These calculated values have been blurred a little, so none is exact

w-aluminum nitride, defect pair of a substitutional O impurity at the N site and a substitutional Zr impurity at the Al site; approximate HSE06; charge-state transition level (0/-) referenced to the VBM 4.54 eV